Estimated by a model fitted to DFT

crystal	space group	case	functional	remark	result
monoclinic HfZrO₄ (hafnium zirconium oxide)	Pc, no. 7	cadmium–phosphorus defect pair (Cd_Hf–P_Zr), chemically ordered alloy	ML-predicted HSE06	-	binding energy (positive if they attract) (Cd_Hf(-2) + P_Zr(+1) → Cd_Hf–P_Zr(-1)) 0.82 eV
rutile (TiO₂)	-	lithium–tungsten defect pair (Li_Ti–W_Ti)	ML-HSE06	-	binding energy (positive if they attract) (Li_Ti(-3) + W_Ti(+2) → Li_Ti–W_Ti(-1)) 0.53 eV
wurtzite ZnO	P63mc	S on O's site next to interstitial F	ML-predicted HSE06	-	binding energy (positive if they attract) (S_O(+2) + F_i(+1) → S_O–F_i(+3)) 2.16 eV
zinc blende BN	F4̄3m, no. 216	Caᵢ migration, +2 charge state	estimated r2SCAN	-	migration barrier 2 eV
monoclinic Ga₂O₃	-	titanium–lithium defect pair (Ti_Ga–Liᵢ)	surrogate HSE06	-	binding energy (positive if they attract) (Ti_Ga(0) + Li_i(+1) → Ti_Ga–Li_i(+1)) 0.03 eV
rhombohedral perovskite LaAlO₃	-	copper–nickel defect pair (Cuᵢ–Niᵢ)	ML-predicted HSE06	-	binding energy (positive if they attract) (Cu_i(+1) + Ni_i(+1) → Cu_i–Ni_i(+2)) 0.19 eV
corundum (Al₂O₃)	-	tellurium–hydrogen defect pair (Te_O–Hᵢ)	surrogate HSE06	-	binding energy (positive if they attract) (Fermi level at the conduction band's bottom) 0.35 eV
α-quartz SiO₂	P3₂21, no. 154	diffusion of oxygen-site phosphorus via oxygen vacancies, -1 charge state	ML-r2SCAN	-	migration barrier 4.73 eV
MgO	Fm-3m	B migration by the interstitial mechanism, rock-salt, charge +1	ML-predicted r2SCAN	-	migration barrier 1.67 eV
3C-SiC	-	indium–lithium defect pair (In_C–Liᵢ)	ML-predicted HSE06	-	binding energy (positive if they attract) (In_C(0) + Li_i(+1) → In_C–Li_i(+1)) 0.64 eV
zinc blende GaSb	F4̄3m, no. 216	diffusion of gallium-site niobium via gallium vacancies, -1 charge state	ML-r2SCAN	-	migration barrier 1.81 eV
orthorhombic YF₃	Pnma, no. 62	Ptᵢ migration, neutral	ML-predicted r2SCAN	-	migration barrier 1.16 eV
wurtzite AlN	-	calcium–scandium defect pair (Ca_Al–Sc_Al)	ML-estimated HSE06	-	binding energy (positive if they attract) (Ca_Al(0) + Sc_Al(0) → Ca_Al–Sc_Al(0)) 0.01 eV
cubic BAs	-	sulfur–titanium defect pair (S_As–Ti_B)	ML-predicted HSE06	-	binding energy (positive if they attract) (S_As(+1) + Ti_B(0) → S_As–Ti_B(+1)) 0.71 eV
wurtzite BeO	P6₃mc, no. 186	chlorine–lithium defect pair (Cl_O–Liᵢ)	estimated HSE06	-	binding energy (positive if they attract) (between neutral defects) 3.09 eV
CuAu-I ordered InGaAs₂	-	fluorine–scandium defect pair (F_As–Sc_In), chemically ordered alloy	surrogate HSE06	-	binding energy (positive if they attract) (F_As(+2) + Sc_In(0) → F_As–Sc_In(+2)) 0.35 eV
ZrO2	P42/nmc	W migration by the interstitial mechanism, tetragonal, charge +3	ML-r2SCAN	-	migration barrier 2.23 eV
bixbyite Y₂O₃	Ia3̄, no. 206	Pᵢ migration, +1 charge state	ML-estimated r2SCAN	-	migration barrier 1.53 eV
wurtzite GaN	-	tellurium–beryllium defect pair (Te_N–Beᵢ)	surrogate HSE06	shallow levels aren't counted	transition level above valence band (+3/+1) 2.82 eV
β-Si₃N₄	P6₃/m, no. 176	Mnᵢ migration, +3 charge state	ML-r2SCAN	-	migration barrier 0.24 eV
monoclinic InGaZnO₄ (indium gallium zinc oxide)	P2/m, no. 10	calcium–hafnium defect pair (Ca_In–Hf_In), chemically ordered alloy	ML-predicted HSE06	-	binding energy (positive if they attract) (Ca_In(0) + Hf_In(+1) → Ca_In–Hf_In(+1)) 0.21 eV
tetragonal GeO₂	-	silicon–tantalum defect pair (Si_O–Ta_Ge)	surrogate HSE06	shallow levels aren't counted	transition level above valence band (+3/+2) 1.7 eV
diamond cubic Si	Fd3̄m, no. 227	silver–tin defect pair (Ag_Si–Sn_Si)	surrogate HSE06	-	binding energy (positive if they attract) (Ag_Si(-1) + Sn_Si(0) → Ag_Si–Sn_Si(-1)) 0.31 eV
cubic ZnSe	-	fluorine–indium defect pair (F_Se–In_Zn)	surrogate HSE06	-	binding energy (positive if they attract) (F_Se(+1) + In_Zn(+1) → F_Se–In_Zn(+2)) -0.25 eV